Machine-learning estimates, not calculations

- monoclinic ZrO2, Al interstitial carrying total charge +3: estimated HSE06 migration barrier 2.25 eV
- 4H-SiC, interstitial Mo carrying total charge +4: surrogate r2SCAN migration enthalpy 2.34 eV
- bulk 2H-MoS2, interstitial vanadium diffusion, q = +1: ML-r²SCAN migration barrier 1.06 eV
- rutile GeO2, interstitial W atoms, q = +1: ML-r2SCAN migration energy 1.71 eV
- Y2O3 (Ia-3), Cl migration by the interstitial mechanism, bixbyite, charge +1: ML-estimated HSE06 hopping barrier for long-range diffusion 1.73 eV